# Machine-learning estimates for known or invented materials

Hf14PbMoO32 (P1, triclinic)
functional: ML-r2SCAN meta-GGA
largest atomic moment: 1.03 μB

Pr2Ag2Co15 (R-3m)
functional: ML-r2SCAN meta-GGA
remark: 4f moments left out
largest atomic moment: 1.97 μB

CsTi24Ta6Ga9V18O6 (P-62m, hexagonal)
functional: ML-r2SCAN meta-GGA
largest atomic moment: 0.81 μB

Co5Au2Al6 (P4/mmm, tetragonal)
functional: ML-r2SCAN meta-GGA
largest atomic moment: 0.86 μB